{"formula": "BiSc0.5In0.5O3/SrZrO3 on NaNb0.5Sb0.5O3(001)", "xc": "an ML model of a dielectric-dependent hybrid + SOC", "remark": "this method failed a lab check", "conduction-band edge of the second layer above that of the first layer [eV]": 0.91}
{"formula": "LaGa0.75Sc0.25O3/strontium stannate interface (substrate: Sr0.5Ca0.5Zr0.75Ti0.25O3(001))", "xc": "an ML model of a dielectric-dependent hybrid + SOC", "remark": "this method failed a lab check", "conduction-band edge of the second layer above that of the first layer [eV]": -2.64}
{"formula": "β-In0.5Ga1.5O3/β-Al0.25In0.25Ga1.5O3 interface (substrate: β-Al0.75Ga1.25O3(−201))", "xc": "an ML model of a dielectric-dependent hybrid + SOC", "remark": "this method failed a lab check", "conduction-band edge of the second layer above that of the first layer [eV]": 0.31}
{"formula": "barium titanate/lead metagermanate interface (substrate: SrTiO3(001))", "xc": "an ML model of a dielectric-dependent hybrid + SOC", "remark": "this method failed a lab check", "conduction-band edge of the second layer above that of the first layer [eV]": -1.82}
{"formula": "β-AlGaO3/β-Al0.5In0.5GaO3 on β-Al0.25Ga1.75O3(−201)", "xc": "an ML model of a dielectric-dependent hybrid + SOC", "remark": "this method failed a lab check", "conduction-band edge of the second layer above that of the first layer [eV]": -0.80}
{"formula": "Na0.5Ag0.5TaO3/KNbO3 on SrTiO3(001)", "xc": "an ML model of a dielectric-dependent hybrid + SOC", "remark": "this method failed a lab check", "conduction-band edge of the second layer above that of the first layer [eV]": -1.02}
{"formula": "K0.5Ag0.5NbO3/sodium tantalate interface (substrate: SrTiO3(001))", "xc": "an ML model of a dielectric-dependent hybrid + SOC", "remark": "this method failed a lab check", "conduction-band edge of the second layer above that of the first layer [eV]": 1.02}
{"formula": "β-Al0.25In0.25Ga1.5O3/β-Al0.5In0.5GaO3 on β-In0.5Ga1.5O3(−201)", "xc": "an ML model of a dielectric-dependent hybrid + SOC", "remark": "this method failed a lab check", "conduction-band edge of the second layer above that of the first layer [eV]": 0.13}
{"formula": "SrZr0.75Hf0.25O3/LaAl0.5Lu0.5O3 interface (substrate: SrTiO3(001))", "xc": "an ML model of a dielectric-dependent hybrid + SOC", "remark": "this method failed a lab check", "conduction-band edge of the second layer above that of the first layer [eV]": 1.21}
{"formula": "sodium tantalate/AgTa0.5Sb0.5O3 interface (substrate: LaScO3(001))", "xc": "an ML model of a dielectric-dependent hybrid + SOC", "remark": "this method failed a lab check", "conduction-band edge of the second layer above that of the first layer [eV]": 0.01}
{"formula": "potassium niobate/lead titanate interface (substrate: SrSn0.75Ti0.25O3(001))", "xc": "an ML model of a dielectric-dependent hybrid + SOC", "remark": "this method failed a lab check", "conduction-band edge of the second layer above that of the first layer [eV]": 0.45}
{"formula": "Na0.5Ag0.5TaO3/lanthanum indate interface (substrate: NdScO3(001))", "xc": "an ML model of a dielectric-dependent hybrid + SOC", "remark": "this method failed a lab check", "conduction-band edge of the second layer above that of the first layer [eV]": 1.17}
{"formula": "BiLuO3/Sr0.5Pb0.5Sn0.75Ti0.25O3 interface (substrate: SrTiO3(001))", "xc": "an ML model of a dielectric-dependent hybrid + SOC", "remark": "this method failed a lab check", "conduction-band edge of the second layer above that of the first layer [eV]": -0.14}
{"formula": "potassium niobate/LaAl0.5In0.5O3 interface (substrate: KTa0.75Nb0.25O3(001))", "xc": "an ML model of a dielectric-dependent hybrid + SOC", "remark": "this method failed a lab check", "conduction-band edge of the second layer above that of the first layer [eV]": 3.20}
{"formula": "La0.5Bi0.5YO3/Ba0.5Ca0.5Hf0.25Ti0.75O3 interface (substrate: KTaO3(001))", "xc": "an ML model of a dielectric-dependent hybrid + SOC", "remark": "this method failed a lab check", "conduction-band edge of the second layer above that of the first layer [eV]": -1.48}
{"formula": "β-AlGaO3/β-Al0.75In0.25GaO3 interface (substrate: β-Al0.5Ga1.5O3(−201))", "xc": "an ML model of a dielectric-dependent hybrid + SOC", "remark": "this method failed a lab check", "conduction-band edge of the second layer above that of the first layer [eV]": -0.35}